Within ML-r²SCAN, ScMg6Ga6 [Immm] is found to have an interband imaginary permittivity ε″ at 1.25 eV of 50.9.
Within ML-r²SCAN+rVV10, ordered HgTe0.5S0.5 [P3m1, #156] is found to have an interband imaginary permittivity ε″ at 1.25 eV of 3.59.
LaZn4Ge3 [P4/mmm, #123] was studied in ML-r²SCAN, where its interband imaginary permittivity ε″ at 1.25 eV equals 35.8.
K2Sm3Cd3In4Bi12 [I4/mmm, #139] was studied in ML-r²SCAN+rVV10, where its interband imaginary permittivity ε″ at 1.25 eV equals 25.7.
NbNi5 [F-43m, #216] was studied in ML-r²SCAN, where its interband imaginary permittivity ε″ at 1.25 eV equals 55.6.
Within ML-r²SCAN, LaAl4Si3 [R-3] is found to have an interband imaginary permittivity ε″ at 1.25 eV of 23.0.
HfZrCu [C2/m] was studied in ML-r²SCAN, where its interband imaginary permittivity ε″ at 1.25 eV equals 33.1.
Ta3NiIr2FeAl2 [Amm2, #38] was studied in ML-r²SCAN, where its interband imaginary permittivity ε″ at 1.25 eV equals 32.3.
Sc8Al3Ga3Rh2 [Immm, #71] was studied in ML-r²SCAN, where its interband imaginary permittivity ε″ at 1.25 eV equals 30.2.
MnRu2Rh9 [P-1, #2] was studied in ML-r²SCAN, where its interband imaginary permittivity ε″ at 1.25 eV equals 75.
Within ML-r²SCAN, Eu2Cu6Sb5 [I4/mmm, #139] is found to have an interband imaginary permittivity ε″ at 1.25 eV of 17.3.
Within ML-r²SCAN, La2Yb2CuAu11 [Cmcm, #63] is found to have an interband imaginary permittivity ε″ at 1.25 eV of 28.2.
Ba3VBi2O6 [P-3m1] was studied in ML-r²SCAN, where its interband imaginary permittivity ε″ at 1.25 eV equals 3.01.
Within ML-r²SCAN, Nb4RhC2 [Cmcm, #63] is found to have an interband imaginary permittivity ε″ at 1.25 eV of 37.9.
Within ML-r²SCAN, ZnAg3Al3 [R-3, #148] is found to have an interband imaginary permittivity ε″ at 1.25 eV of 14.2.
Within ML-r²SCAN, Mg2AuGa3 [Pmm2, #25] is found to have an interband imaginary permittivity ε″ at 1.25 eV of 24.1.
Within ML-r²SCAN, Hf4InSiPd8C3 [P-6m2, #187] is found to have an interband imaginary permittivity ε″ at 1.25 eV of 22.0.
La3Zn4Sn4 [Immm] was studied in ML-r²SCAN, where its interband imaginary permittivity ε″ at 1.25 eV equals 25.0.
Within ML-r²SCAN, CaAl2Sb2 [I4/mmm, #139] is found to have an interband imaginary permittivity ε″ at 1.25 eV of 6.3.
Within ML-r²SCAN, Sr2Ga5Al3 [P-4m2] is found to have an interband imaginary permittivity ε″ at 1.25 eV of 21.6.
Within ML-r²SCAN, La2Ni4SiMg [P-3m1, #164] is found to have an interband imaginary permittivity ε″ at 1.25 eV of 21.3.
Within ML-r²SCAN, Sr2Cu4InGe3 [P-4m2, #115] is found to have an interband imaginary permittivity ε″ at 1.25 eV of 18.6.
Ca2Ir3Mg4Sn [P-4m2] was studied in ML-r²SCAN, where its interband imaginary permittivity ε″ at 1.25 eV equals 27.9.
Al8CuAg3 [P4/mmm, #123] was studied in ML-r²SCAN, where its interband imaginary permittivity ε″ at 1.25 eV equals 39.9.
Within ML-r²SCAN, YLaIr4Zn4 [P4/mmm, #123] is found to have an interband imaginary permittivity ε″ at 1.25 eV of 30.3.
Within ML-r²SCAN, Mg2Pd4ZnNb [R-3m, #166] is found to have an interband imaginary permittivity ε″ at 1.25 eV of 22.1.
Sc2AgZn16 [R3m] was studied in ML-r²SCAN, where its interband imaginary permittivity ε″ at 1.25 eV equals 28.5.
Ag2MgV [Imm2, #44] was studied in ML-r²SCAN, where its interband imaginary permittivity ε″ at 1.25 eV equals 32.0.
Mg6Fe5Ir [Immm, #71] was studied in ML-r²SCAN, where its interband imaginary permittivity ε″ at 1.25 eV equals 31.6.
La2Au4Sn3Rb [P-4m2, #115] was studied in ML-r²SCAN, where its interband imaginary permittivity ε″ at 1.25 eV equals 17.3.
Within ML-r²SCAN, Pt5Zn6 [C2/m, #12] is found to have an interband imaginary permittivity ε″ at 1.25 eV of 24.7.
SrIrPtGa2 [P4/nmm, #129] was studied in ML-r²SCAN, where its interband imaginary permittivity ε″ at 1.25 eV equals 27.4.